These notes report only estimates from a machine-learned model of what the named methods would give, not calculations or measurements. Some random noise has been added.

In the ML-estimated r2SCAN description of an interstitial Al atom at the boundary between SiGe(100) and a film of SrO (remark: an idealized interface; a learned potential made the glass), the bulk-to-interface transfer energy (dopant energy at the best interface site minus that in the semiconductor) is -3.46 eV.
Turning to the Ni interstitial at the plane of contact between ZrGe2 (C49) and Si(100) (remark: an idealized interface), the ML-estimated r2SCAN interface segregation energy amounts to -1.19 eV.
Note that the ML-estimated r2SCAN best-site segregation energy (interface minus semiconductor interior) for substitutional Se in the interfacial region of Er3Si5/Ge(110) (remark: an idealized interface) is -4.09 eV.
When the Mo3Ge (A15)/Si(100) heterointerface hosting Mg occupying one Si site (remark: an idealized interface) is treated with ML-estimated r2SCAN, the interface segregation energy (lowest-energy interface site minus semiconductor bulk site) is about -2.9 eV.
In the ML-estimated r2SCAN description of a single Sc interstitial at the buried interface of La0.8Si0.2O1.6-covered Si(100) (remark: an idealized interface; a learned potential made the glass), the interface segregation energy (lowest-energy interface site minus semiconductor bulk site) is about -1.72 eV.
The ML-estimated r2SCAN prediction for the segregation energy (final minus initial energy as the dopant leaves the semiconductor interior for the best interface site) of an extra Pd atom between lattice sites at an interface site in the NiAs (NiAs type)/Ge(100) stack (remark: an idealized interface) is -1.7 eV.
For the energy of segregation (dopant at the optimal interface site minus dopant in the semiconductor) for an extra B atom between lattice sites sitting between the Ti3Ga film and the Si(111) surface (remark: an idealized interface), the ML-estimated r2SCAN value is -3.3 eV.
The entry for an extra W atom between lattice sites at the boundary between Si(110) and a film of PtSn (remark: an idealized interface) records the ML-estimated r2SCAN interface segregation energy (referenced to the dopant inside the semiconductor, negative if the best interface site attracts it) as about -1.81 eV.
The ML-estimated r2SCAN value of the segregation energy (negative when the best interface site is more stable than a site inside the semiconductor) for the Ge_Si substitutional defect at the plane of contact between ScIr (relaxed from COD 1537629) and Si(111) (remark: an idealized interface) is -0.3 eV.
Within the ML-estimated r2SCAN approximation, the bulk-to-interface transfer energy (dopant energy at the best interface site minus that in the semiconductor) for the Zn interstitial at the junction of TiGe2 and Si(111) (remark: an idealized interface) takes the value -2.38 eV.
At the ML-estimated r2SCAN level, the best-site segregation energy for the Co_i defect at the interface that Si(100) forms with ScTaO4 (remark: an idealized interface; a learned potential made the glass) is 0.33 eV.
The value we adopt for the ML-estimated r2SCAN interfacial segregation energy (energy at the preferred interface site, taking the semiconductor interior as zero) of an interstitial C atom at the interface that Si(100) forms with Ga0.7La0.3O1.5 (remark: an idealized interface; a learned potential made the glass) is about -0.77 eV.
Method: ML-estimated r2SCAN; property: dopant segregation energy (best interface site relative to the semiconductor interior, negative if the interface is preferred); structure: IrGe on Si(111) with interstitial Pd at the interface (remark: an idealized interface); value: -1.44 eV.
Within ML-estimated r2SCAN, the segregation energy for Te on a host lattice site at the junction of CaPb3 and Si(100) (remark: an idealized interface) comes to -2.2 eV.
For the Hf interstitial in the interfacial region of TaPd2 (relaxed from COD 1523675)/Ge(110) (remark: an idealized interface), the segregation energy (final minus initial energy as the dopant leaves the semiconductor interior for the best interface site) expected from ML-estimated r2SCAN is -3.8 eV.
For an interstitial Ru atom at the interface that SiGe(110) forms with La (remark: an idealized interface), the bulk-to-interface transfer energy (dopant energy at the best interface site minus that in the semiconductor) at the ML-estimated r2SCAN level of theory is -1.3 eV.
